At the ML-r²SCAN level, As2 Pt2 Tb1 in I4/mmm shows a plasma frequency of 4.42 eV. At the ML-r²SCAN level, Al2 As1 Ba1 Ga1 in Imm2 shows a plasma frequency of 3.10 eV. At the ML-r²SCAN level, B2 Fe2 Os1 Y1 in P6$_4$22 shows a plasma energy in r2SCAN of 1.79 eV. According to ML-r²SCAN, Pa2PtAu3In4 in Im-3 has a plasma frequency of 2.62 eV. At the ML-r²SCAN level, La2PdZn3 in Fmmm shows a plasma frequency of 3.82 eV. At the ML-r²SCAN level, ThCr2Si2-type SmCo2Si2 shows a plasma frequency of 3.98 eV. At the ML-r²SCAN+rVV10 level, CrAg2SbTe2Se4 in Pm shows a plasma frequency of 2.11 eV. At the ML-r²SCAN level, Ba1 Ga3 Ni5 in Immm shows a plasma frequency of 3.19 eV. According to ML-r²SCAN, Ge1 Mo1 Ti2 in P4/mmm has a plasma frequency of 3.77 eV. According to ML-r²SCAN, Sc17Ti18N36 in C2/m has a plasma frequency of 3.69 eV. According to ML-r²SCAN, Au2 Ca3 Y2 in C2/m has a plasma frequency of 2.45 eV. According to ML-r²SCAN+rVV10, Co1 Sb2 Te6 Zr1 in C2/m has a plasma frequency of 1.66 eV. At the ML-r²SCAN level, Ca5 Ni15 Si4 in P6$_3$/mmc shows a plasma frequency of 2.22 eV. At the ML-r²SCAN level, Cu3 Fe3 Ga10 Y4 in P222$_1$ shows a plasma frequency of 2.07 eV. At the ML-r²SCAN level, Al1 Mg3 S2 in P4mm shows a plasma frequency of 3.95 eV. At the ML-r²SCAN level, As1 Pt1 in P2$_1$/c shows a plasma frequency of 3.23 eV. At the ML-r²SCAN level, zircon-type ErCrO$_4$ shows a plasma frequency of 0.86 eV. According to ML-r²SCAN, Ga2 La1 Ni1 Zn1 in P4/mmm has a plasma frequency of 3.67 eV. At the ML-r²SCAN level, Nb8 Pd1 Sb4 Si2 in I$\bar{4}$2m shows a plasma frequency of 2.59 eV. At the ML-r²SCAN level, VFeCu6Pd4Pt4 in I4mm shows a plasma frequency of 3.77 eV. According to ML-r²SCAN, As3 N7 Yb2 in P$\bar{4}$2$_1$m has a plasma frequency of 0.45 eV. At the ML-r²SCAN level, Ca1 Ge2 In3 Zr2 in Amm2 shows a plasma frequency of 3.25 eV. According to ML-r²SCAN, I3 Mn3 Pd4 Pt2 in P$\bar{3}$ has a plasma frequency of 2.05 eV. At the ML-r²SCAN level, ZrTaMgB in P-6m2 shows a plasma frequency of 3.46 eV. At the ML-r²SCAN level, Al5 In6 Rh9 Sc20 in Cm shows a plasma frequency of 1.59 eV. At the ML-r²SCAN level, Hg2 Pt1 Ru1 Ti5 in P4/mmm shows a plasma frequency of 3.07 eV. According to ML-r²SCAN, NiCu4Al5 in C2/m has a plasma frequency of 6.53 eV. At the ML-r²SCAN level, Ir1 Mo1 Nb1 Zr1 in F$\bar{4}$3m shows a plasma frequency of 3.45 eV. At the ML-r²SCAN level, Co2RuIr9 in P4/mmm shows a plasma frequency of 4.79 eV. At the ML-r²SCAN+rVV10 level, Ca5Sn2Bi2 in Cmce shows a plasma frequency of 1.46 eV. At the ML-r²SCAN level, Co1 Fe1 In2 Y2 in P$\bar{4}$m2 shows a plasma frequency of 2.00 eV. According to ML-r²SCAN, Zn2Ni2P in P63/mmc has a plasma frequency of 5.13 eV.